Estimates for ideal, clean interfaces

RuAl(110) on NiSi2(110) (fluorite structure) by ML-r2SCAN+rVV10 (remark: this method has passed no lab check, and failed one on pairs that react) -> work of separation 4.12 J/m²
R-3c AlF3(0001) on Fm-3m Rb2S(111) by ML-r2SCAN+rVV10 -> work of separation 0.38 J/m²
Pm-3m ErMg(110) grown on P-6m2 tungsten mononitride (10-10) by ML-r2SCAN+rVV10 -> work of separation 3.26 J/m²
P63/mmc Ti2GaN(0001) grown on Pm-3m VIr3(111) by ML-r2SCAN+rVV10 -> work of separation 5.8 J/m²
P31c silicon nitride (10-10) grown on Cmc21 strontium pyroniobate (010) by ML-r2SCAN+rVV10 -> work of separation 1.8 J/m²
Cmcm LaRh(010) grown on P4/nmm Ba2OTe(001) by ML-r2SCAN+rVV10 (remark: this method failed a lab check: work of separation) -> work of separation 0.45 J/m²
Fm-3m Co2FeAl(110) grown on Fm-3m nickel(110) by ML-r2SCAN+rVV10 -> work of separation 4.12 J/m²
Im-3m Fe(100) on P6/mmm NdGa2(10-12) by ML-r2SCAN+rVV10 -> work of separation 3.08 J/m²
I4/m Nb5Te4(100) grown on Fm-3m aluminum(111) by ML-r2SCAN+rVV10 -> work of separation 0.44 J/m²
Pbam Ru5Si3(110) grown on Cc copper germanium selenide (010) by ML-r2SCAN+rVV10 (remark: this method failed a lab check: work of separation) -> work of separation 2.52 J/m²
P42/mnm tin dioxide (110) grown on F-43m lithium zinc nitride (110) by ML-r2SCAN+rVV10 -> work of separation 1.42 J/m²
Pm-3m thorium monotelluride (110) grown on P63mc aluminum nitride (11-20) by ML-r2SCAN+rVV10 (remark: this method failed a lab check: work of separation) -> work of separation 1.23 J/m²
P42/mnm ruthenium dioxide (100) grown on Fm-3m magnesium oxide (100) by ML-r2SCAN+rVV10 (remark: this method failed a lab check: work of separation) -> work of separation 0.9 J/m²
P6/mmm hafnium diboride (10-11) grown on Pm-3m TbHg(111) by ML-r2SCAN+rVV10 -> work of separation 2.86 J/m²
Fm-3m PmPo(100) grown on Pnma dinickel silicide (100) by ML-r2SCAN+rVV10 -> work of separation 2.2 J/m²
P63/mmc rhenium(0001) grown on P3121 germanium dioxide (01-11) by ML-r2SCAN+rVV10 (remark: this method failed a lab check: work of separation) -> work of separation 2.97 J/m²
R-3m RbSmS2(0001) on P63/mmc MoTe2(0001) by ML-r2SCAN+rVV10 -> work of separation 0.24 J/m²
R-3m Pt2Te3(0001) grown on Pm-3m Pd3Sn(100) by ML-r2SCAN+rVV10 -> work of separation 1.86 J/m²
P4/mmm FePd(001) on P6/mmm TaB2(10-11) by ML-r2SCAN+rVV10 -> work of separation 3.8 J/m²
P63mc cadmium selenide (0001)A grown on F-43m zinc telluride (111)B by ML-r2SCAN+rVV10 -> work of separation 1.3 J/m²
Cmcm zirconium pentatelluride (010) grown on Cmcm La3TaO7(110) by ML-r2SCAN+rVV10 (remark: this method failed a lab check: work of separation) -> work of separation 0.43 J/m²
Pnma Ca3AsN(100) on Fm-3m Tl2PtCl6(110) by ML-r2SCAN+rVV10 -> work of separation 1.28 J/m²
Fm-3m zirconium nitride (100) grown on P21/c lanthanum oxyorthosilicate (100) by ML-r2SCAN+rVV10 (remark: this method failed a lab check: work of separation) -> work of separation 1.59 J/m²
WC-terminated ζ-Fe2N-type ditungsten carbide (110)/lanthanum(111) interface by ML-r2SCAN+rVV10 (remark: this method has passed no lab check, and failed one on pairs that react) -> work of separation 3.61 J/m²
R-3m bismuth(0001) grown on Im-3m iron(110) by ML-r2SCAN+rVV10 -> work of separation 1.72 J/m²
P4/mmm MnIr(101) grown on Fm-3m thorium(100) by ML-r2SCAN+rVV10 -> work of separation 3.29 J/m²
Pm-3m LuPd(110) on I-42m Cu2HgGeS4(103) by ML-r2SCAN+rVV10 (remark: this method failed a lab check: work of separation) -> work of separation 2.15 J/m²
P63mc Ru7B3(10-10) on P-3m1 Ta2C(10-10) by ML-r2SCAN+rVV10 -> work of separation 6.03 J/m²
P-3m1 tin diselenide (0001) grown on P21/c BaO2H2(001) by ML-r2SCAN+rVV10 -> work of separation 0.38 J/m²
Fm-3m xenon(100) grown on I-42m copper cadmium tin sulfide (001) by ML-r2SCAN+rVV10 -> work of separation 0.18 J/m²
Pm-3n tungsten(110) grown on F-43m HoNiSb(110) by ML-r2SCAN+rVV10 (remark: this method failed a lab check: work of separation) -> work of separation 3.24 J/m²
Fm-3m magnesium oxide (100) grown on Fm-3m potassium hexachloroplatinate (100) by ML-r2SCAN+rVV10 -> work of separation 0.24 J/m²